Machine-learning estimates, not calculations

Crystal & Space group & Case & Theory & Remark & Result \\
\hline
o-HfO2 & Pca21 & I atom occupying an O site beside an As atom occupying a Hf site & ML-HSE06 & shallow levels aren't counted & +4/+2 ionization level above the VBM 0.78 eV \\
hexagonal La2O3 & - & complex of a P atom occupying an O site and substitutional Si on the La sublattice & ML-estimated HSE06 & shallow levels aren't counted & +2/0 thermodynamic level (from VBM) 2.64 eV \\
θ-Al2O3 & - & interstitial Cu next to interstitial N & estimated HSE06 & shallow levels aren't counted & (+4/+3) level measured from the valence band maximum 0.08 eV \\
orthorhombic Si2N2O & - & Al on Si's site next to Zn on Si's site & ML-estimated HSE06 & shallow levels aren't counted & ε(0/-1) − E_V 1.01 eV \\
monoclinic ZrO2 & - & Sr atom occupying a Zr site beside a Sb atom occupying a Zr site & ML-estimated HSE06 & shallow levels aren't counted & transition level above valence band (-1/-3) 3.96 eV \\
wurtzite GaN & P63mc & W_Ga-W_Ga complex & ML-predicted HSE06 & shallow levels aren't counted & transition level above valence band (+2/+1) 2.29 eV \\
rock-salt MgO & - & Na at a Mg site next to Re replacing a Mg atom & surrogate HSE06 & shallow levels aren't counted & (0/-1) level measured from the valence band maximum 5.28 eV \\
4H-SiC & - & O on C's site next to interstitial Cu & ML-predicted HSE06 & shallow levels aren't counted & thermodynamic charge transition level (+3/+1) from the valence band 0.9 eV \\
diamond & - & Ag_C-B_C complex & estimated HSE06 & shallow levels aren't counted & ε(+1/0) referenced to the valence band edge 0.86 eV \\
h-BN & P63/mmc & nearest-neighbour configuration of the Zr_B substitutional defect and the Se-on-N substitution & estimated HSE06 & shallow levels aren't counted & +2/+1 charge-state transition energy above the VBM 2.09 eV \\
HfZrO4 & Pc & Lu atom occupying a Hf site beside La at a Hf site, an ordered alloy & ML-estimated HSE06 & shallow levels aren't counted & +2/+1 charge-state transition energy above the VBM 0.44 eV \\
alpha-quartz SiO2 & - & single K interstitial directly beside one K atom in place of a host Si atom & ML-predicted HSE06 & shallow levels aren't counted & 0/-1 thermodynamic level (from VBM) 2.59 eV \\